Task: estimate the ML-r2SCAN meta-GGA result for Ni3ZrC2Se2 [P3m1].
Answer: elastic stiffness constant C11 200 GPa

Task: estimate the ML-r2SCAN meta-GGA result for SrRhIrGe2 [I-4m2].
Answer: elastic stiffness constant C11 214 GPa

Q: What does ML-r2SCAN+rVV10 give for Sr2RhBi [Amm2]?
A: The elastic stiffness constant C11 is 63 GPa.

Q: What does ML-r2SCAN meta-GGA give for Ti8FeNi3 [P4/mmm]?
A: The elastic stiffness constant C11 is 247 GPa.

Task: estimate the ML-r2SCAN meta-GGA result for NaOsWAu [R3m].
Answer: elastic stiffness constant C11 248 GPa

Task: estimate the ML-r2SCAN meta-GGA result for LaNi4ZnGa2 [R-3m].
Answer: elastic stiffness constant C11 198 GPa

Task: estimate the ML-r2SCAN meta-GGA result for Sc4AuGa12 [Im-3m].
Answer: elastic stiffness constant C11 146 GPa

Q: What does ML-r2SCAN meta-GGA give for SrBaPt [P4/nmm]?
A: The elastic stiffness constant C11 is 48 GPa.

Task: estimate the ML-r2SCAN meta-GGA result for PdInY [P6_3/mmc].
Answer: elastic stiffness constant C11 163 GPa

Q: What does ML-r2SCAN meta-GGA give for Hf2SnB [P2_1/m]?
A: The elastic stiffness constant C11 is 260 GPa.

Q: What does ML-r2SCAN+rVV10 give for ScSbSe3 [R-3m]?
A: The elastic stiffness constant C11 is 94 GPa.

Task: estimate the ML-r2SCAN meta-GGA result for LiPt2(PO4)2 [Fddd].
Answer: elastic stiffness constant C11 142 GPa

Task: estimate the ML-r2SCAN meta-GGA result for Ti2GaC [R3m].
Answer: elastic stiffness constant C11 327 GPa

Q: What does ML-r2SCAN meta-GGA give for Sc6Ir5Co [Immm]?
A: The elastic stiffness constant C11 is 275 GPa.

Q: What does ML-r2SCAN+U give for CuCoPdO4 [Imma]?
A: The elastic stiffness constant C11 is 285 GPa.

Q: What does ML-r2SCAN+U give for ScIn2GaO6 [Aem2]?
A: The elastic stiffness constant C11 is 292 GPa.